Estimates for ideal, clean interfaces

Formula & Method & Remark & Result \\
\hline
beryllium(0001) on top of PtCoO$_{2}$(01$\bar{1}$2) & ML-predicted r2SCAN+rVV10 & this method has passed no lab check, and failed one on pairs that react & ideal work of separation (W$_{sep}$) 3 J m⁻² \\
I4/mmm In(001) on R-3m AgInO2(01-12) & ML-predicted r2SCAN+rVV10 & this method failed a lab check: work of separation & separation work 1.1 J m⁻² \\
barium hydride (001) [Pnma] on Gd$_{3}$BiO$_{3}$(001) [C2/m] & ML-predicted r2SCAN+rVV10 & - & separation work 1.5 J m⁻² \\
ZrRu(110) [Pm$\bar{3}$m] on lanthanum scandate (001) [Pnma] & ML-predicted r2SCAN+rVV10 & this method failed a lab check: work of separation & separation work 2.4 J m⁻² \\